Learned estimates of DFT results for materials that may not exist (not first-principles results).

With ML-HSE06 + spin-orbit coupling, we obtain for the InP/In0.4375Al0.375Ga0.1875As0.5P0.5 interface on InP(001) (remark: this method failed a lab check) an electron barrier from the first layer into the second of 0.3 eV.
With ML-HSE06 + spin-orbit coupling, we obtain for the Ge0.40625Si0.59375/Al0.5In0.5As interface on In0.1875Al0.8125As(001) (remark: this method failed a lab check) an electron barrier from the first layer into the second of 0.5 eV.
With ML-HSE06 + spin-orbit coupling, we obtain for In0.0625Al0.4375Ga0.5N/In0.375Ga0.625N on GaN(0001) (remark: this method failed a lab check) an electron barrier from the first layer into the second of -1.2 eV.
With ML-HSE06 + spin-orbit coupling, we obtain for In0.5625Ga0.4375As0.8125P0.1875/Al0.1875Ga0.8125As0.0625Sb0.9375 on InP(001) (remark: this method failed a lab check) an electron barrier from the first layer into the second of 0.8 eV.
With ML-HSE06 + spin-orbit coupling, we obtain for In0.75Al0.25P0.9375Sb0.0625/In0.9375Ga0.0625As on InP(110) (remark: this method failed a lab check) an electron barrier from the first layer into the second of -0.6 eV.
Calculations on the Al0.0625Ga0.9375As0.4375Sb0.5625/Al0.5In0.5As interface on InP(001) with ML-HSE06 + spin-orbit coupling (remark: this method failed a lab check) yield an electron barrier from the first layer into the second of -0.1 eV.
Calculations on the GaSb0.5As0.5/Al0.4375In0.5625P interface on InP(001) with ML-HSE06 + spin-orbit coupling (remark: this method failed a lab check) yield an electron barrier from the first layer into the second of 0.2 eV.
Calculations on the Ge/Ga0.9375Al0.0625Sb interface on In0.75Al0.25As(001) with ML-HSE06 + spin-orbit coupling (remark: this method failed a lab check) yield an electron barrier from the first layer into the second of 0.8 eV.
Calculations on the Ga0.5In0.5As/In0.3125Al0.6875As0.25Sb0.75 interface on InP(110) with ML-HSE06 + spin-orbit coupling (remark: this method failed a lab check) yield an electron barrier from the first layer into the second of 0.8 eV.
Calculations on ZnS0.1875Se0.8125/In0.0625Al0.6875Ga0.25As on Al0.375Ga0.625As(001) with ML-HSE06 + spin-orbit coupling (remark: this method failed a lab check) yield an electron barrier from the first layer into the second of 0.3 eV.
Calculations on In0.4375Ga0.5625As0.1875P0.8125/Al0.8125Ga0.1875As0.8125P0.1875 on InP(001) with ML-HSE06 + spin-orbit coupling (remark: this method failed a lab check) yield an electron barrier from the first layer into the second of 0.2 eV.
With ML-HSE06 + spin-orbit coupling, we obtain for the Ge/In0.0625Ga0.9375As0.9375P0.0625 interface on Al0.8125Ga0.1875As(110) (remark: this method failed a lab check) an electron barrier from the first layer into the second of 0.0 eV.
Calculations on the Hg0.0625Mg0.9375Se0.625Te0.375/GaSb interface on GaSb(110) with ML-HSE06 + spin-orbit coupling (remark: this method failed a lab check) yield an electron barrier from the first layer into the second of -0.2 eV.
With ML-HSE06 + spin-orbit coupling, we obtain for the Ga0.1875In0.8125As/GaSb0.5625As0.4375 interface on InP(001) (remark: this method failed a lab check) an electron barrier from the first layer into the second of 0.6 eV.
With ML-HSE06 + spin-orbit coupling, we obtain for the In0.125Ga0.875As0.6875P0.3125/GaAs interface on In0.9625Ga0.0375P(110) (remark: this method failed a lab check) an electron barrier from the first layer into the second of 0.0 eV.
Calculations on the Ga0.4375Al0.5625As/Ge0.90625Si0.09375 interface on Si(001) with ML-HSE06 + spin-orbit coupling (remark: this method failed a lab check) yield an electron barrier from the first layer into the second of 0.0 eV.
With ML-HSE06 + spin-orbit coupling, we obtain for the Ga0.9375In0.0625N/Zn0.9375Cd0.0625O interface on ZnO(0001) (remark: this method failed a lab check) an electron barrier from the first layer into the second of -0.3 eV.
With ML-HSE06 + spin-orbit coupling, we obtain for the Ge/InP0.8125As0.1875 interface on In0.375Ga0.625As(001) (remark: this method failed a lab check) an electron barrier from the first layer into the second of 0.0 eV.
Calculations on the Ga0.5625In0.4375P/In0.0625Al0.4375Ga0.5As0.1875P0.8125 interface on InP(001) with ML-HSE06 + spin-orbit coupling (remark: this method failed a lab check) yield an electron barrier from the first layer into the second of 0.0 eV.
Calculations on the Ga0.9375In0.0625As/In0.125Al0.5Ga0.375As interface on In0.625Al0.375P(001) with ML-HSE06 + spin-orbit coupling (remark: this method failed a lab check) yield an electron barrier from the first layer into the second of 0.4 eV.
Calculations on the GaP0.375As0.625/In0.625Al0.0625Ga0.3125As0.75Sb0.25 interface on GaAs0.3125Sb0.6875(001) with ML-HSE06 + spin-orbit coupling (remark: this method failed a lab check) yield an electron barrier from the first layer into the second of -0.2 eV.
With ML-HSE06 + spin-orbit coupling, we obtain for the Ga0.1875In0.8125As/InAs interface on AlSb(001) (remark: this method failed a lab check) an electron barrier from the first layer into the second of 0.0 eV.
With ML-HSE06 + spin-orbit coupling, we obtain for the MgS0.125Se0.0625Te0.8125/CdTe0.8125Se0.1875 interface on CdTe(001) (remark: this method failed a lab check) an electron barrier from the first layer into the second of -1.0 eV.
Calculations on the In0.375Ga0.625As0.0625Sb0.9375/Ga0.4375Al0.5625Sb interface on InAs(001) with ML-HSE06 + spin-orbit coupling (remark: this method failed a lab check) yield an electron barrier from the first layer into the second of 0.6 eV.